Surrogate-model predictions for possibly hypothetical materials (not simulated directly).

ML-r2SCAN gives Hf3Sc6Sn2Sb8Pt8Au2 in #2 (remark: without LO-TO splitting) an ω_max(Γ) of 240 cm-1.

ML-r2SCAN predicts that PbInO(AsO4) in #2 (remark: without LO-TO splitting) has an ω_max(Γ) of 849 cm-1.